Neither calculated nor measured, every value below is a machine-learned model's estimate of what the named method would find. Some random noise has been added.

Based on ML-predicted r2SCAN, the minimum segregation energy (interface minus semiconductor interior, at the most favourable site) for the N-on-Si substitution at the interface of ZrVSi on SiGe(001) (remark: an idealized interface) is estimated at -3.1 eV.
Method: ML-predicted r2SCAN; property: segregation energy (dopant energy at the best interface site minus that inside the semiconductor); structure: an interface between ZrSi2 and Si(110) containing the Nb interstitial (remark: an idealized interface); value: -1.98 eV.
Note on a substitutional Sn atom at the ReSi (relaxed from COD 4124670)/SiGe(001) interface (remark: an idealized interface): dopant segregation energy with ML-predicted r2SCAN is about -0.3 eV.
Question: For substitutional N on the Si site at the HfGe2/Si(110) interface (remark: an idealized interface), what is the bulk-to-interface segregation energy in ML-predicted r2SCAN? Answer: -2.9 eV.
For the bulk-to-interface transfer energy (dopant energy at the best interface site minus that in the semiconductor) of the Au interstitial at the junction of ZrGa (relaxed from COD 1522708) and Si(110) (remark: an idealized interface), ML-predicted r2SCAN yields -2.46 eV.
At the ML-predicted r2SCAN level, the segregation energy (negative when the best interface site is more stable than a site inside the semiconductor) for a single O interstitial sitting between the amorphous TiO2 film and the Si(001) surface (remark: an idealized interface; a learned potential made the glass) is about -0.7 eV.
Modelling substitutional Al at the Si(001) face beneath a layer of alpha-FeSi2 (remark: an idealized interface) with ML-predicted r2SCAN, one finds that the minimum segregation energy (interface minus semiconductor interior, at the most favourable site) is about -1.9 eV.
